## MgIn6Te4 (P-1), (001) surface
ML-r2SCAN+rVV10 results
workfunction: 4.10 eV

## Zr2Be2I (P63/mmc), (10-12) surface plane
ML-r²SCAN results
workfunction: 3.55 eV

## Cs8Au5H (I-4), (121) surface plane
ML-r²SCAN results
workfunction: 1.86 eV

## Ti2B (Pnma), (101) surface plane
ML-r²SCAN results
workfunction: 3.65 eV